The numbers that follow are not calculations or measurements: all are machine-learned estimates of what the specified method would give. Some random noise has been added.

In the estimated HSE06 description of the first-neighbour pair formed by S on the O sublattice and the Ni-on-In substitution in bixbyite In2O3, the neutral binding energy (referenced to the two isolated neutral defects, positive if pairing is favoured) is 0.9 eV.
The short answer is that the estimated HSE06 pair binding energy (energy of the isolated neutral defects minus that of the neutral pair) for the nearest-neighbour pair of interstitial Mo and the Ba_Al substitutional defect in rhombohedral LaAlO3 is about 4.31 eV.
For a complex of the Ag interstitial and Y substituting for Be at nearest-neighbour separation in wurtzite BeO, estimated HSE06 gives the binding energy (neutral pair relative to its separate neutral parts, positive if bound) as 0.5 eV.
The binding energy (cost of moving the two defects far apart, all species neutral) for an interstitial vanadium atom with substitutional As on the O site as its nearest neighbour in In2O3 (Ia-3), according to estimated HSE06, is 1.8 eV.
Using estimated HSE06, we find that the neutral complex binding energy for zinc-blende InP containing the Sb-on-In substitution and an extra Al atom between lattice sites as nearest neighbours is 1.06 eV.
Estimated HSE06 puts the pairing energy (isolated neutral defects minus neutral pair, positive if bound) for As substituting for O as a nearest neighbour of N at a site normally held by O in Ga2O3 at 0.37 eV.
The estimated HSE06 prediction for the binding energy (drop in energy from two distant neutral defects to one neutral pair) of H substituting for S and substitutional Bi on the S site on neighbouring sites in ZnS is 0.89 eV.
Estimated HSE06 puts the pair stabilization energy (energy saved by combining two neutral defects into a neutral complex) for an extra H atom between lattice sites immediately neighbouring a single P atom replacing As in GaAs at 0.4 eV.
Our estimated HSE06 estimate of the pair binding strength (energy by which the neutral pair lies below its separate neutral constituents) for a defect pair in rutile TiO2 with an interstitial Nb atom next to a single Hf atom replacing Ti is 0.6 eV.
Our estimated HSE06 estimate of the pair binding energy (neutral charge states, negative if unbound) for a single C atom replacing O and Cl occupying one O site on neighbouring sites in monoclinic ZrO2 is about 3.1 eV.
The entry for a defect pair in monolayer MoTe2 with Sn on the Te sublattice next to an extra Ru atom on the monolayer records the estimated HSE06 pair binding strength (energy by which the neutral pair lies below its separate neutral constituents) as about 1.3 eV.
